{"compound": "NaPtAsS₂", "space_group": "Cmc2₁, orthorhombic", "method": "ML-r²SCAN", "ΔE_f [eV atom⁻¹]": -0.74}
{"compound": "ordered Cs₁.₅Na₁.₅CeF₆", "space_group": "P4₂mc, tetragonal", "method": "ML-r²SCAN+U+rVV10", "estimated E_g [eV]": 1.96}